Task: estimate the ML-r²SCAN result for BaMg2(AsO4)2 [No. 147].
Answer: atomisation energy per atom 4.93 eV per atom

Q: What does ML-r²SCAN give for AuZn6Al [No. 123]?
A: The atomisation energy per atom is 2.02 eV per atom.

Task: estimate the ML-r²SCAN result for Zr4GaCo10Ge21 [No. 164].
Answer: atomisation energy per atom 4.54 eV per atom

Q: What does ML-r2SCAN+rVV10 give for Cs2CaCe2S6 [No. 12]?
A: The atomisation energy per atom is 4.80 eV per atom.

Task: estimate the ML-r²SCAN result for ZrZn11Al [No. 12].
Answer: atomisation energy per atom 2.08 eV per atom

Task: estimate the ML-r2SCAN+rVV10 result for C13H6HgN4OS2 [C2/c].
Answer: atomisation energy per atom 5.22 eV per atom

Q: What does ML-r²SCAN give for FeIr6Ni5 [No. 71]?
A: The atomisation energy per atom is 5.89 eV per atom.

Task: estimate the ML-r²SCAN result for CrRhZrO5 [Pbca].
Answer: atomisation energy per atom 6.01 eV per atom

Q: What does ML-r²SCAN give for Zr6IrPt [No. 139]?
A: The atomisation energy per atom is 6.42 eV per atom.

Task: estimate the ML-r²SCAN result for Ba6Th10Sc4N17 [No. 215].
Answer: atomisation energy per atom 6.09 eV per atom

Q: What does ML-r2SCAN+rVV10 give for K2CuTaS4 [No. 70]?
A: The atomisation energy per atom is 4.57 eV per atom.

Task: estimate the ML-r²SCAN result for LaScSiO [P4/nmm].
Answer: atomisation energy per atom 5.88 eV per atom

Q: What does ML-r2SCAN+rVV10 give for NaNb8In2Si3 [No. 191]?
A: The atomisation energy per atom is 5.66 eV per atom.

Task: estimate the ML-r2SCAN+rVV10 result for KTbGeS4 [No. 4].
Answer: atomisation energy per atom 4.61 eV per atom

Task: estimate the ML-r²SCAN result for Si3MoO8 [No. 12].
Answer: atomisation energy per atom 6.21 eV per atom

Q: What does ML-r²SCAN give for K4CdSF4 [R3]?
A: The atomisation energy per atom is 3.53 eV per atom.